# Learned estimates of DFT results for known or invented materials (not first-principles results)

When ZnO/Al0.25Ga0.75N on GaN(0001) is calculated with ML-HSE06 + spin-orbit coupling (remark: this method failed a lab check), the valence band lineup (first layer measured from the second layer) is 0.27 eV.